ML estimates:

| Compound | Symmetry | Method | μ_0M_s [T] |
|---|---|---|---|
| C4 Ca15 Co5 | R-3 | ML-r2SCAN | 0.010 |
| Co3 Fe5 In1 Rh2 | Imm2 | ML-r2SCAN | 1.824 |